Estimated by a model fitted to DFT

Compound & Symmetry & System & Functional & Result \\
\hline
rhombohedral LaAlO3 & - & As on La's site next to interstitial H & ML-estimated HSE06 & binding energy of the pair in charge state +3 0.66 eV \\
monoclinic HfO2 & - & Si at a Hf site beside substitutional O on the Hf sublattice & surrogate HSE06 & stabilization energy of the pair in O_Hf(+2) + Si_Hf(+1) → O_Hf–Si_Hf(+3) 0.93 eV \\
zinc blende gallium monoarsenide & F-43m, no. 216 & vanadium interstitial adjacent to a substitutional Cl impurity at the As site & ML-estimated HSE06 & binding energy (positive if they attract) (Fermi level at the valence band's top) -0.79 eV \\
bixbyite In2O3 & Ia-3 & 1NN complex of one H atom in an interstitial position with the Cl-on-O substitution & ML-HSE06 & binding energy (positive if they attract) (Cl_O(+1) + H_i(+1) → Cl_O–H_i(+2)) -0.31 eV \\
monoclinic ZrO2 & P21/c & first-neighbour pair formed by one Si atom in place of a host O atom and the P_Zr substitutional defect & ML-predicted HSE06 & binding energy (positive if they attract) (between neutral defects) 3.69 eV \\
Hf0.5Zr0.5O2 in hafnia's polar orthorhombic form, with Hf and Zr in alternate (001) planes & - & hydrogen interstitial beside arsenic replacing a hafnium atom & ML-predicted HSE06 & binding energy (positive if they attract) (Fermi level at the host's own trapped hole's level) 0.3 eV \\
2H-AlN & - & Mg in place of one Al atom beside K in place of one Al atom & surrogate HSE06 & pair binding energy (K_Al(0) + Mg_Al(-1) → K_Al–Mg_Al(-1)) 0.44 eV \\
2H-MoS2 & P63/mmc & Ag_Mo-V_S complex & surrogate HSE06 & binding energy for E_F pinned at the valence band's top 1.55 eV \\
A-La2O3 & - & Zr-on-La substitution in the first coordination shell of Ga substituting for La & ML-HSE06 & binding energy associated with Ga_La(0) + Zr_La(+1) → Ga_La–Zr_La(+1) 0.35 eV \\
wurtzite GaN & - & carbon atom occupying a gallium site paired with substitutional tellurium on the nitrogen sublattice & ML-predicted HSE06 & energy released by the reaction C_Ga(+1) + Te_N(+1) + e⁻ → C_Ga–Te_N(+1) 1.56 eV \\
beta-Si3N4 & - & complex of one Hf atom in place of a host Si atom and a single S atom replacing N at nearest-neighbour separation & ML-predicted HSE06 & complex binding energy, Hf_Si(0) + S_N(+1) → Hf_Si–S_N(+1) 0.1 eV \\
hafnon, HfSiO4 & - & Sn on the Hf sublattice paired with the S_O substitutional defect at nearest-neighbour distance & ML-HSE06 & binding energy associated with S_O(+4) + Sn_Hf(0) → S_O–Sn_Hf(+4) 0.53 eV \\